Surrogate-model predictions

1. cubic FeRh (110) on an orthorhombic ZnAs (100) substrate: estimated r²SCAN+rVV10 (remark: this method failed a lab check: work of separation) interface separation energy 1.9 J/m²
2. cubic Sc3InN (100) on a cuprite Cu2O (110) substrate: estimated r²SCAN+rVV10 (remark: this method failed a lab check: work of separation) interface separation energy 2.6 J/m²
3. hexagonal CdS (0001)B on a hexagonal SrCuAs (0001) substrate: estimated r²SCAN+rVV10 interface separation energy 1.7 J/m²
4. cubic RbCl (100) on a cubic LaN (100) substrate: estimated r²SCAN+rVV10 interface separation energy 0.3 J/m²
5. I-4 Ni3P(100) on Im-3m V(110): estimated r²SCAN+rVV10 interface separation energy 5.1 J/m²
6. MoSi2-type OsAl2 (110) on a rhombohedral RbHoSe2 (10-14) substrate: estimated r²SCAN+rVV10 interface separation energy 1.1 J/m²
7. inverse perovskite Ti3AlN (110) on an orthorhombic LaLuO3 (001) substrate: estimated r²SCAN+rVV10 (remark: this method failed a lab check: work of separation) interface separation energy 2.5 J/m²
8. cubic TiIr3 (100) on a cubic LaRh2 (100) substrate: estimated r²SCAN+rVV10 interface separation energy 4.5 J/m²
9. B1 HoAs (100) on a WC-type ZrTe (11-20) substrate: estimated r²SCAN+rVV10 interface separation energy 1.2 J/m²
10. MgCu2-type YNi2 (100) on a cubic TaN (100) substrate: estimated r²SCAN+rVV10 interface separation energy 2.4 J/m²
11. rhombohedral Sb (0001) on a rhombohedral NaInS2 (10-14) substrate: estimated r²SCAN+rVV10 (remark: this method failed a lab check: work of separation) interface separation energy 0.3 J/m²
12. B2 NdCd (100) on a cubic HoTl (111) substrate: estimated r²SCAN+rVV10 interface separation energy 2.1 J/m²